Estimates from a network trained on simulations for real and hypothetical materials (not simulated directly)

At the ML-DFT (r2SCAN) level, FeCoNi3 (space group I4mm, No. 107) shows a phonon-limited resistivity at 300 K of 2.39 μΩ cm. At the ML-HSE06+SOC level, Zn0.75Mg0.25Te/GaSb on InAs(001) (remark: this method failed a lab check) shows an electron barrier from the first layer into the second of -0.60 eV. At the ML-r2SCAN+rVV10 level, C13H8N2OW (space group C2, No. 5) shows a formation energy of -0.02 eV per atom. According to ML-RPBE, the Hf3TiN4(2 0 1) surface (space group Cmmm, No. 65) has an adsorption energy of N by RPBE of 0.50 eV. According to ML-r2SCAN+rVV10 with HSE06 band edges, Al on Zn's site in Zn2TeSe (space group I-42d) (in the growth that favours it most) (remark: further charges may be stable) has a formation energy with Fermi level in mid gap of 0.16 eV. According to ML-DFT (r2SCAN), the (100) surface of LiDyAuSn (space group F-43m) has a work function of 3.70 eV. According to ML-r2SCAN+rVV10, Cu2Si2Ag2Hg2MoSe10 (space group I-4) has a mean lattice thermal conductivity with one isotope of each element at 300 K by the Boltzmann equation in r2SCAN of 0.48 W/(m K). At the ML-DFT (r2SCAN) level, Ca3Al2Ge3 (space group Pnma, No. 62) (remark: without LO-TO splitting) shows a highest zone-center phonon of 336 cm⁻¹. According to ML-DFT (r2SCAN), the LaLuI3Br3(0001) surface (space group R3, No. 146) has a surface energy of 0.03 J/m². At the ML-r2SCAN+rVV10 level, amorphous Si39Te28Mg23Zr10 oxide (remark: a learned potential made the glass) shows a Young's modulus of 69 GPa. At the ML-r2SCAN with HSE06 band edges level, a Se-for-As substitution (Se(As)) in MgAs4 (space group P41212, No. 92) (remark: further charges may be stable) shows a transition level above valence band (0/-1) of 1.34 eV. At the ML-DFT (r2SCAN) level, TiFe4Si3 (space group P4/mmm, No. 123) (at 300 kelvin) shows an isotopically pure lattice thermal conductivity of 51 W/(m K). According to ML-r2SCAN+rVV10, bilayer TaS2Cl2 (remark: this method failed a lab check) has a work of separation of 0.228 J/m². At the ML-DFT (r2SCAN) level, amorphous SiO2/HfO2 with an oxide layer of 75% Tc and 25% Na (remark: a learned potential made the glass; this method failed a lab check; the HfO2 is largely crystalline) shows a threshold shift of -0.720 V. According to ML-r2SCAN+U, MgCr2TiO6 (space group R3) (remark: without LO-TO splitting) has a highest zone-center phonon of 697 cm⁻¹. According to ML-r2SCAN+rVV10, lithium cyanamide (101) on a NaHoS2(10-11) substrate (remark: this method failed a lab check) has a work of separation of 0.56 J/m².